Values estimated by a neural network for materials that may not exist (not first-principles results).

We ran ML-r²SCAN on SrSeO3 [P6_3/mmc] and found that its estimated band gap is 3.67 eV. We ran an ML model of the study of adsorption in HSE06+D4 (starting from r2SCAN+rVV10's structures) on the In2Pt(110) surface [I4/mmm] and found that its adsorption energy of C by HSE06+D4 is 4.15 eV. We ran ML-RPBE on the VMo6Te8(101) surface [P1] and found that its adsorption energy of O by RPBE is 0.01 eV. When Pr2TeS2 [P-3m1] (at T = 300 K) is calculated with ML-r2SCAN+rVV10, the isotopically pure lattice thermal conductivity is 4.0 W/(m K). When amorphous 57ZnO·19HfO2·18GeO2·6SnO2 is calculated with ML-r2SCAN+rVV10 (remark: a learned potential made the glass), the density is 6.35 g/cm³. When AlGaN2(10-10) covered by Pd5B2 is calculated with ML-r²SCAN, the interface energy is 1.52 J/m². When Sb(0001) on Li2O(110) (antifluorite structure) is calculated with ML-r2SCAN+rVV10 with HSE06 band edges, the electron barrier is 4.51 eV. When strontium vacancy (V_Sr) diffusion in Ba2Sr3W5O20 [Cc] (ion charge: 2, path: the easiest) is calculated with ML-HSE06 on a learned potential's paths, the migration barrier is 1.69 eV. We ran an ML model of a learned potential on a-Ta9As45Se46 and found that its density is 4.57 g/cm³. When BAs(110) with a Ce(001) overlayer is calculated with ML-r2SCAN+rVV10 with HSE06 band edges, the electron barrier is 1.43 eV. We ran an ML model of the study of a defect (r2SCAN+rVV10, against HSE06's band edges) on F_Se in Ca4TeSe3 [Pmn2_1] (remark: further charges may be stable) and found that its defect's formation energy in mid-gap, under the growth that favours it is 0.53 eV. We ran an ML model of the study of adsorption in HSE06 (starting from r2SCAN's structures) on the Mg4Au4Ni2Mo6In2C9(001) surface [C2/m] and found that its adsorption energy of C by HSE06 is 4.59 eV. We ran ML-r²SCAN on YPd5Ag2 [I4/mmm] and found that its plasma frequency is 3.96 eV. When amorphous 47.1Y2O3·52.9MgO is calculated with ML-r2SCAN+rVV10 (remark: a learned potential made the glass), the Young's modulus is 113 GPa. When amorphous Mg13Ag10Se56Te21 is calculated with ML-r2SCAN with HSE06's shift (remark: a learned potential made the glass; this method failed a lab check), the estimated Tauc gap is 0.88 eV. We ran ML-r2SCAN and r2SCAN+rVV10 on Tl4Br3ClF8 [Pm] and found that its static dielectric constant is 12.5. When Ag2HgI4 [P-42m] is calculated with ML-r2SCAN and r2SCAN+rVV10, the static dielectric constant is 8.7. We ran ML-r2SCAN+rVV10 with HSE06 band edges on a Ho(10-10) contact to MgMoN2(0001) (remark: this method failed a lab check; 4f levels left out) and found that its electron barrier is 1.24 eV. When Ni31In [I4/mmm] is calculated with ML-r²SCAN, the plasma frequency is 5.39 eV. When the (20-21) surface of LiBa2AgP2 [P-6m2] is calculated with ML-r2SCAN+rVV10, the surface energy is 0.81 J/m2. When FeBRh2F7 [P-31m] is calculated with ML-HSE, the estimated band gap is 1.48 eV. When amorphous Se51Al34Ti15 oxide is calculated with ML-r²SCAN (remark: a learned potential made the glass), the estimated gap with tail states is 2.95 eV. When Sn_In in InSb [P6_3mc] is calculated with ML-HSE (remark: further charges may be stable), the transition level above valence band (0/-1) is 0.65 eV. When the β-AlxIn1−xGaO3 (x = 0.75)–β-Sc2O3 heterointerface on β-Ga2O3(010) is calculated with an ML model of a dielectric-dependent hybrid + SOC (remark: this method failed a lab check), the electron barrier from the first layer into the second is 0.84 eV. When BeO(10−10) with a Ba(110) overlayer is calculated with ML-r2SCAN+rVV10 (remark: this method failed a lab check), the work of separation is 0.56 J/m². We ran ML-r2SCANh on CoMoN2 [P6_3/mmc] and found that its formation energy is -0.28 eV/atom. We ran ML-r²SCAN on the (101) surface of Cu4Ni [I4/m] and found that its surface energy is 2.01 J/m2. We ran ML-r2SCAN+rVV10 on Ni(001) on C-ended MoC(0001) (tungsten carbide structure) (remark: this method failed a lab check) and found that its work of separation is 6.29 J/m². When Ba_Rb in RbNaSe [Pnma] (growth conditions giving the lowest defect formation energy) is calculated with ML-r2SCAN+rVV10 with HSE06 band edges (remark: further charges may be stable), the formation energy with Fermi level in mid gap is -0.51 eV. We ran ML-r²SCAN on AgAlO2 [Fd-3m] and found that its shear modulus is 53 GPa. When the Rh(110)–monolayer SnSe interface is calculated with ML-r2SCAN+rVV10 with HSE06 band edges (remark: this method failed a lab check), the electron barrier is 0.58 eV. We ran ML-r2SCAN0 on Na6Hf3Al2Br18F6 [C2] and found that its formation energy is -2.22 eV/atom.